# Properties predicted by machine learning for materials that may not exist

| compound | space group | theory | predicted absorption onset energy minus bandgap [eV] |
|---|---|---|---|
| Sr12H26Cl2F2S2 | P-1 | ML-r2SCAN+rVV10 shifted to the HSE06 gap | 0.23 |